Calculated results with some random noise added

crystal, space group, system, theory, remark, result
monoclinic HfO2, -, interstitial O next to a single S atom replacing O, approximate HSE06, S_O–O_i(0) has rearranged away from the named sites, ε(0/-2) referenced to the valence band edge 3.18 eV
HfZrO4, Pc, "single Ti atom replacing Hf next to the N-on-O substitution, an ordered alloy", approximate HSE06, -, ε(+1/-1) referenced to the valence band edge 1.51 eV
4H-SiC, P63mc, nearest-neighbour configuration of Ge occupying one Si site and a single B atom replacing C, approximate HSE06, -, transition level for 0/-1 relative to the VBM 0.71 eV
α-Al2O3, R-3c, C occupying one O site next to the Cu_i defect, approximate HSE06, a level of C_O–Cu_i may be missing, binding energy in the neutral charge state 6.12 eV